Estimates for ideal, clean interfaces

When MAX-phase Zr2InN(0001) on top of fcc Pt(110) is calculated with ML-predicted r2SCAN+rVV10, the work of separation is 6.05 J m-2.
When the Na(110)/CdF2(111) interface is calculated with ML-predicted r2SCAN+rVV10 (remark: this method failed a lab check: a work of adhesion's change between two substrates), the work of separation is 2.17 J m-2.
When orthorhombic Nb3B4(001) on top of tetragonal NbP(101) is calculated with ML-predicted r2SCAN+rVV10, the work of separation is 3.95 J m-2.
We ran ML-predicted r2SCAN+rVV10 on cubic ScAl3(111) on top of B2 VTc(100) and found that its work of separation is 4.4 J m-2.
We ran ML-predicted r2SCAN+rVV10 on P63/mmc Ru(10-10) on C2/c Nb2O5(100) (remark: this method failed a lab check: work of separation) and found that its work of separation is 1.69 J m-2.
When hexagonal Hf2S(10-12) on top of cubic CoSi2(111) is calculated with ML-predicted r2SCAN+rVV10, the work of separation is 3.65 J m-2.
We ran ML-predicted r2SCAN+rVV10 on orthorhombic W2C(010) on top of CsCl-type PrCd(110) and found that its work of separation is 3.43 J m-2.
We ran ML-predicted r2SCAN+rVV10 on bcc V(110) on top of zircon-type HfSiO4(100) (remark: this method failed a lab check: work of separation) and found that its work of separation is 1.73 J m-2.